Q: What does ML-r²SCAN give for tetragonal HfCoN2 (P4/mmm)?
A: The size of the spin polarisation at Fermi level is 0.0 %.